ML estimates for known or invented materials (not simulated directly):

The (001) facet of SmHo5As (space group P4/mmm) was studied in ML-r²SCAN, where its r²SCAN adsorption energy of H2O equals -1.01 eV. Ba8GeN2 (space group C2/m) was studied in ML-r2SCAN+rVV10, where its modulus of elasticity in shear equals 4.71 GPa. Na2CrTe2 (space group Pnnm) was studied in an ML model of an optimally tuned hybrid with spin-orbit coupling, where its predicted bandgap energy equals 1.71 eV. Within ML-HSE, BaAu2SnO3S (space group P2/c) is found to have a high-frequency dielectric constant of 5.05. Sr3Y3AgS8 (space group R-3m) was studied in ML-r²SCAN, where its modulus of elasticity in shear equals 30.7 GPa. Within ML-r2SCAN+rVV10 with HSE06 band edges, the Fm-3m Rh(110)/I-42d CuGaSe2(110) contact (remark: this method failed a lab check) is found to have an electron barrier height of 0.51 eV. The (001) facet of MoO3 (space group P-1) was studied in ML-r²SCAN, where its ionisation energy equals 8.23 eV. Within ML-r²SCAN, the HfW2/ZnSe(110) interface is found to have a γ_int of 0.80 J/m2. Ba2CuS4 (space group P21/c) was studied in ML-r2SCAN+U, with HSE06's ε∞, where its static dielectric constant ε_0 equals 13.0. Within ML-r2SCAN+rVV10, the (11-20) facet of Nb3SbS6 (space group P-62m) is found to have a work function of 4.91 eV. Within ML-r²SCAN, the (100) surface of Si3As4 (space group P-43m) is found to have a γ_surf of 0.67 J/m2. BaCrP2O7 (space group P2_1/c) was studied in ML-r2SCAN+U, where its bulk modulus equals 59 GPa. The P(As) defect in LiBaAs (space group P-6m2) was studied in ML-HSE (remark: further charges may be stable), where its acceptor ionization energy (-1/0) equals 1.53 eV. the WSi2(110)/1L-PtS2 junction was studied in ML-r2SCAN+rVV10 with HSE06 band edges (remark: this method failed a lab check), where its electron barrier height equals 1.09 eV. Within ML-r²SCAN, NiNb on amorphous Al2O3 (remark: a learned potential made the glass; this method failed a lab check) is found to have an effective workfunction Φ_eff of 4.01 eV. Cu(001)/Mg2SiO4(100) (olivine structure) was studied in ML-r2SCAN+rVV10 (remark: this method failed a lab check), where its interfacial work of separation equals 0.97 J/m2. Within ML-r2SCAN+rVV10, C2/m Nb2Se(001) on C2/m TaAs2(20-1), fit 3 (remark: this method failed a lab check) is found to have an interfacial work of separation of 1.29 J/m2. Ca3Mg7Cl16 (space group Pm) was studied in ML-DD-r2SCANH with spin-orbit coupling, where its predicted bandgap energy equals 3.69 eV. The (12-32) facet of Li6Hf3Zn4Ga4Rh (space group R-3m) was studied in ML-r²SCAN, where its work function equals 3.44 eV. Within ML-r²SCAN, Cd9O2Se7 (space group P321) is found to have a bulk modulus of 57 GPa. Within ML-r²SCAN, YPdZn2Ga (space group Imm2) is found to have a formation energy of -0.57 eV per atom. Within ML-r²SCAN, LaN2 (space group I4/mmm) is found to have an average linear thermal expansivity at T = 300 K of 13.5 ppm/K. K and Cu on each other's sites in KCuF6 (space group P-1) (charge: 0) was studied in ML-r²SCAN, where its antisite pair formation energy (nearby sites) equals 4.37 eV. Al(111)/W2C(111) (ζ-Fe2N structure) was studied in ML-r2SCAN+rVV10 (remark: this method failed a lab check), where its interfacial work of separation equals 3.13 J/m2.